Surrogate-model predictions

Calculations on R-3m CdCN2(01-12) on P21 HfZrO4(001) [ferroelectric hafnia (100)] with ML-estimated r²SCAN+rVV10 yield a work of separation of 1 J/m².
With ML-estimated r²SCAN+rVV10, we obtain for VNi3(001) on a SrNbO3(010) substrate a work of separation of 3 J/m².
With ML-estimated r²SCAN+rVV10, we obtain for a Mg(0001)/polar orthorhombic hafnia-type ZrO2(210) stack (remark: this method failed a lab check: a work of adhesion's change between two substrates) a work of separation of 1.1 J/m².
With ML-estimated r²SCAN+rVV10, we obtain for a Cu(001)/PtCoO2(11−20) stack (remark: this method has passed no lab check, and failed one on pairs that react) a work of separation of 2.3 J/m².
Calculations on P-6m2 LiPd(10-11) on I4/mcm Fe2B(001) with ML-estimated r²SCAN+rVV10 yield a work of separation of 3.5 J/m².
With ML-estimated r²SCAN+rVV10, we obtain for I-4 ZnAl2Se4(100) on F-43m ZnS(110) a work of separation of 0.2 J/m².
Calculations on Bi(0001) on a Rh(100) substrate with ML-estimated r²SCAN+rVV10 yield a work of separation of 2.4 J/m².
With ML-estimated r²SCAN+rVV10, we obtain for P4/mmm CoPt(101) on Fm-3m Mg2Sn(111) (remark: this method failed a lab check: work of separation) a work of separation of 2.2 J/m².